# Neural-network predictions (not simulated directly)

ML-DFT (r2SCAN) predicts that As dissolved in Cu at 700 K has a free energy of grain boundary segregation of -0.59 eV.